# Properties predicted by machine learning (not first-principles results)

With ML-r²SCAN+rVV10, we obtain for B0.64Al0.36O1.5 glass (remark: a learned potential made the glass) a ρ of 2.26 g/cc.

Calculations on KMo3Br3Cl4 (space group P-31c, trigonal) with ML-r²SCAN+U+rVV10 yield a ΔEf of -1.14 eV per atom.